Source of all values: a machine-learned model estimating the named method's output, not calculations or measurements. Some random noise has been added.

For one Y atom in place of a host Zr atom adjacent to the Hf_i defect in ZrSiO4 (I41/amd), ML-estimated HSE06 gives the defect binding energy (pair and separate parts all uncharged, positive means bound) as about 6.6 eV.
Modelling the Sb(0001)/Si-ended CoSi(111) (FeSi structure) interface after the addition of 6.8e14 atoms/cm² of S (remark: not checked against measurements) with ML-estimated r2SCAN, one finds that the work of separation (relaxed, with the impurity staying on whichever surface gives the lower energy) is 0.0 J/m².
Result for the first-neighbour pair formed by the La-on-Ti substitution and one Mn atom in place of a host Ti atom in TiO2 (I41/amd), ML-estimated HSE06 level, pair dissociation energy (energy needed to split the neutral pair into isolated neutral defects): 1.05 eV.
The table lists the ML-estimated r2SCAN interface segregation energy for the Hf_i defect at the interface of Si(001) with an overlayer of amorphous Mg0.8Al0.2O1.1 (remark: an idealized interface; a learned potential made the glass) as -0.5 eV.
The ML-estimated HSE06 result for the defect binding energy (pair and separate parts all uncharged, positive means bound) of an extra S atom between lattice sites next to F substituting for O in HfSiO4 (I41/amd) is 3.6 eV.
ML-estimated HSE06 pairing energy (isolated neutral defects minus neutral pair, positive if bound) for a pair of adjacent defects in GeO2 (P3121) comprising substitutional Sb on the O site and the O monovacancy: about 2.58 eV.
For a single Ag interstitial where RhGe (MnP type) meets Si(001) (remark: an idealized interface), ML-estimated r2SCAN gives the segregation energy (energy change on moving the dopant from inside the semiconductor to its most stable interface site) as -2.22 eV.
